Predictions of a model fitted to DFT for real and hypothetical materials

We ran ML-DFT (r2SCAN) on the (Al_In + In_Al) defect complex in InAl₃P₄ [P4̄3m] (charge: 0) and found that its energy cost of swapping two nearby atoms is -0.10 eV.